# A fitted model's guesses for real and hypothetical materials (not calculations)

* Na7 O6 Sb1 (R3): ML-r2SCAN basal-plane hole effective mass 16 m0
* I3 Na5 O2 Rb2 (I4/mmm): ML-r²SCAN+SOC spin-splitting parameter α of the conduction band 0.000 eV Å
* YBi2O4F (P4/mmm): ML-r2SCAN polaron binding energy for electrons 84 meV
* Mn1 Nd3 O24 P6 V2 (C2): ML-r²SCAN+U CB1–CB2 separation within the CBM spin channel 0.4 eV
* CuP10N4H4Se4Cl2 (P-1): ML-r²SCAN+rVV10 F_vib(600 K) -24 meV per atom
* Rh-Au-Mo compound RhAu₂Mo₂ (I4/mmm): ML-r2SCAN Young's modulus (Y) 160 GPa
* Y-Pd-In compound YPd₆In (P4/mmm): ML-r2SCAN C13 133 GPa
* ScB2N2 (P4/mbm): ML-r2SCAN ε″ (interband, 0.5 eV) 17
* LaAg2SnS4 (P2/m): ML-r2SCAN longitudinal speed of sound 4.2 km/s
* Sr-Pt-Al compound SrPt₃Al (P2₁/m): ML-r2SCAN ε″ (interband, 0.5 eV) 53
* GaO(VO4) (C2/c): ML-r²SCAN shifted to the HSE06 gap birefringence (λ = 589 nm) 0.19
* K-Ba-Sn-Pt compound KBa₄Sn₁₀Pt₃ (Cm): ML-r2SCAN free-carrier plasma energy without interband screening 2.5 eV